Surrogate-model predictions

{"compound": "La2O2Se(01-11) grown on Ba2ZrO4(001)", "method": "estimated r2SCAN+rVV10", "W_sep [J/m²]": 0.87}
{"compound": "Re(0001)/baddeleyite-type ZrO2(001)", "method": "estimated r2SCAN+rVV10", "remark": "this method failed a lab check: a work of adhesion's change between two substrates", "W_sep [J/m²]": 1.68}
{"compound": "YSi(111) grown on Rb2CaH4(001)", "method": "estimated r2SCAN+rVV10", "remark": "this method failed a lab check: work of separation", "W_sep [J/m²]": 0.49}
{"compound": "KAgO(101) grown on hexagonal MoTe2(0001)", "method": "estimated r2SCAN+rVV10", "W_sep [J/m²]": 0.24}